{"formula": "AgCr3S5 (silver chromium sulfide)", "sg": "C2/m", "xc": "ML-r2SCAN shifted to the HSE06 gap", "estimated absorption onset relative to the band gap [eV]": 0.293}
{"formula": "CsCuUTe3", "sg": "Cmcm", "xc": "ML-r2SCAN+rVV10 shifted to the HSE06 gap", "estimated absorption onset relative to the band gap [eV]": 0.273}
{"formula": "SrZn(BO3)Cl", "sg": "P-6", "xc": "ML-r2SCAN shifted to the HSE06 gap", "estimated absorption onset relative to the band gap [eV]": 0.574}
{"formula": "BaNiNpO6 (barium nickel neptunium oxide)", "sg": "P312", "xc": "ML-r2SCAN shifted to the HSE06 gap", "estimated absorption onset relative to the band gap [eV]": 0.064}
{"formula": "KCaNpO4", "sg": "I4mm", "xc": "ML-r2SCAN shifted to the HSE06 gap", "estimated absorption onset relative to the band gap [eV]": 0.517}
{"formula": "RbKSn2O3", "sg": "R-3m", "xc": "ML-r2SCAN+rVV10 shifted to the HSE06 gap", "estimated absorption onset relative to the band gap [eV]": 0.054}
{"formula": "C10H14MnN8O2", "sg": "P-1", "xc": "ML-r2SCAN+rVV10 shifted to the HSE06 gap", "estimated absorption onset relative to the band gap [eV]": 0.126}
{"formula": "ScAlZrO6 (scandium aluminum zirconium oxide)", "sg": "P-31c", "xc": "ML-r2SCAN shifted to the HSE06 gap", "estimated absorption onset relative to the band gap [eV]": 0.129}